Surrogate-model predictions

m-hafnium(IV) oxide, Mo–vacancy defect pair (Mo_Hf–V_O); ML-predicted hybrid DFT (HSE06) (remark: shallow levels aren't counted); charge-state transition level (+2/+3) referenced to the VBM: 2.72 eV
corundum (aluminum(III) oxide), Br–Hf defect pair (Br_O–Hf_Al); ML-hybrid DFT (HSE06) (remark: shallow levels aren't counted); charge-state transition level (−2/−1) referenced to the VBM: 7.58 eV
monoclinic ZrO2 in P21/c, Be on Zr's site next to I on O's site; ML-predicted hybrid DFT (HSE06) (remark: shallow levels aren't counted); charge-state transition level (+1/+3) referenced to the VBM: 0.84 eV
4H-SiC in P63mc, Sb on C's site next to interstitial K; estimated hybrid DFT (HSE06) (remark: shallow levels aren't counted); charge-state transition level (0/+2) referenced to the VBM: 3.01 eV
diamond cubic elemental silicon, Te–Mn defect pair (Te_Si–Mn_i); ML-estimated hybrid DFT (HSE06) (remark: shallow levels aren't counted); charge-state transition level (0/+1) referenced to the VBM: 1.13 eV
β-Ga2O3 in C2/m, Cd on Ga's site next to interstitial Li; ML-estimated hybrid DFT (HSE06) (remark: shallow levels aren't counted); charge-state transition level (0/+1) referenced to the VBM: 0.54 eV
wurtzite gallium mononitride, S–Be defect pair (S_N–Be_i); estimated hybrid DFT (HSE06) (remark: shallow levels aren't counted); charge-state transition level (+1/+3) referenced to the VBM: 2.82 eV
quartz (silicon(IV) oxide) in P3221, #154, P–Y defect pair (P_Si–Y_Si); estimated hybrid DFT (HSE06) (remark: shallow levels aren't counted); charge-state transition level (−2/0) referenced to the VBM: 6.66 eV